Approximate values from a learned model for known or invented materials.

ML-r2SCAN predicts that the CrB2/In2AsP(110) contact has a specific interface energy γ_i of 1.7 J m⁻².

ML-r2SCAN+rVV10 gives the RbBeRhSe3(023) surface in Cmcm a specific surface energy of 0.5 J m⁻².

ML-r2SCAN gives Y2Zn17Cu3Pt2 in P63/mmc an unscreened plasma frequency of 3.8 eV.

ML-PBEsol + spin-orbit coupling predicts that TaPt9Cu2 in P4/mmm has an intrinsic resistivity at 300 K of 29 uOhm cm.

ML-HSEsol gives Rb4LiSn8TeBr19 in P1 (remark: without LO-TO splitting) an ω_max(Γ) of 264 cm-1.

ML-r2SCAN+rVV10 gives Zn3H7ClO8 in P-1 a predicted bandgap of 3.9 eV.

ML-HSE06 + spin-orbit coupling gives GaP0.3125Sb0.6875/In0.125Ga0.875As0.75Sb0.25 on Al0.625Ga0.375P(001) (remark: this method failed a lab check) an electron barrier from GaP0.3125Sb0.6875 into In0.125Ga0.875As0.75Sb0.25 of 0.0 eV.

ML-r2SCAN on a learned potential's paths predicts that S vacancy diffusion in Ta3S4 in P63/m (path: the easiest) has an activation barrier for hopping of 2.5 eV.

ML-r2SCAN predicts that the C8H17Cl4N3O4Sn(010) surface in Ima2 has a specific surface energy of 0.1 J m⁻².

ML-HSE06 predicts that BaCa2O3 in Fddd has a predicted bandgap of 4.1 eV.

ML-HSE06 predicts that Na3Ca2SbS6 in C2/m has an electronic dielectric constant of 4.8.

ML-r2SCAN predicts that amorphous Si59Sc41 oxide (remark: a learned potential made the glass) has a formation energy per atom (ΔE_f) of -3.2 eV per atom.

ML-HSE06 gives non-crystalline Si23.2Al11.4Sc4.7O40.6N20 (remark: a learned potential made the glass) a predicted band gap E_g including band-tail states of 4.3 eV.

ML-r2SCAN predicts that Bi3Se4 in Fd-3m has an intrinsic resistivity at 300 K of 165 uOhm cm.

ML-r2SCAN predicts that Zr3MoPtRh3 in P-1 has an unscreened plasma frequency of 3.3 eV.

ML-r2SCAN gives Sr16Al8TaNb7O48 in Fm-3m a B_0 of 183 GPa.

ML-r2SCAN+rVV10 with HSE06 band edges predicts that Al3Sc(111) on Sr2TiO4(001) (K2NiF4 structure) has an n-type Schottky barrier of -0.1 eV.

ML-r2SCAN+rVV10 predicts that the Ag2PTe3(101) surface in Pnma has a work function φ of 5.0 eV.

ML-r2SCAN gives a neutral C vacancy in La3NbRu4C4 in P21/c (C-rich) an E_f of 1.4 eV.

ML-r2SCAN predicts that Cu4Mg in R-3m has a B_0 of 123 GPa.

ML-r2SCAN with hybrid band edges predicts that amorphous Al0.7Si0.3S1.2N0.3 on 4H-SiC (remark: a learned potential made the glass; this method failed a lab check) has an electron barrier from 4H-SiC into Al0.7Si0.3S1.2N0.3 of 1.2 eV.

ML-r2SCAN+U gives Sr2Y2Mn2PtWO11 in I4/mmm (evaluated at temperature T = 300 K) a lattice thermal conductivity without isotope scattering of 2.3 W/m-K.

ML-r2SCAN+rVV10 gives the SrZn4O5(11-20) surface in P3m1 a specific surface energy of 0.9 J m⁻².

ML-r2SCAN predicts that NdZnGa3 in I-4m2 has an elastic shear modulus of 38 GPa.

an ML model of a dielectric-dependent hybrid + spin-orbit coupling gives the interface of β-AlGaO3 with β-AlInxGa1−xO3 (x = 0.5), strained to β-Al0.5Ga1.5O3 (−201) (remark: this method failed a lab check) an electron barrier from β-AlGaO3 into β-AlIn0.5Ga0.5O3 of -0.6 eV.

ML-r2SCAN+U gives PbMoO5 in C2/c a hole eff. mass of 2.7 m₀.

ML-HSE06 gives Li6CaCeO6 in P-31c a predicted bandgap of 4.4 eV.

ML-r2SCAN+U+rVV10 predicts that AgMnBr6 in C2/m has a heat of formation of -0.5 eV per atom.

ML-r2SCAN predicts that ZnAl2SeTe3 in P1 has a predicted bandgap of 2.1 eV.

ML-r2SCAN gives Si3H4 in I-42d a hole eff. mass of 1.2 m₀.

ML-HSE06 + spin-orbit coupling predicts that In0.5625Ga0.4375As/Zn0.3125Cd0.6875S0.75Te0.25 on InAs(001) (remark: this method failed a lab check) has an electron barrier from In0.5625Ga0.4375As into Zn0.3125Cd0.6875S0.75Te0.25 of 0.5 eV.

ML-HSE06 predicts that BaCF in C2/m has a heat of formation of -2.1 eV per atom.